formula, method, remark, Young's modulus [GPa]
amorphous Al57P43 oxide, ML-r²SCAN+rVV10, a learned potential made the glass, 82
melt-quenched amorphous YAlLaOx (Y:Al:La = 40:34:26), ML-r²SCAN+rVV10, a learned potential made the glass, 103
"melt-quenched amorphous Hf-Mg-O-N (cation ratio Hf:Mg = 60:40, N/(N+O) = 0.45)", ML-r²SCAN+rVV10, a learned potential made the glass, 148
amorphous Zn59Sc28S13 oxide, ML-r²SCAN+rVV10, a learned potential made the glass, 94
"a-Zr–Ni–Ti–P (39 at.% Zr, 28 at.% Ni, 17 at.% Ti and 16 at.% P)", ML-r2SCAN, a learned potential made the glass; the modulus is about 15% above a fully relaxed glass's, 114
melt-quenched amorphous Si0.71B0.22Zr0.07Ox, ML-r²SCAN+rVV10, a learned potential made the glass, 54
"melt-quenched amorphous Ge–Si–Se (36 at.% Ge, 18 at.% Si and 46 at.% Se)", ML-r²SCAN+rVV10, a learned potential made the glass, 30
"melt-quenched amorphous Si–As–P (18 at.% Si, 48 at.% As and 34 at.% P)", ML-r²SCAN+rVV10, a learned potential made the glass, 38
a-Ta–As (89 at.% Ta and 11 at.% As), ML-r²SCAN+rVV10, a learned potential made the glass, 151
"melt-quenched amorphous As–Se–S (15 at.% As, 34 at.% Se and 51 at.% S)", ML-r²SCAN+rVV10, a learned potential made the glass, 11
melt-quenched amorphous Sn0.44In0.31Te0.21Al0.04Ox, ML-r²SCAN+rVV10, a learned potential made the glass, 100
"melt-quenched amorphous Hf–B (54 at.% Hf and 46 at.% B, ρ = 2.213 g/cm³)", ML-r²SCAN+rVV10, a learned potential made the glass, 186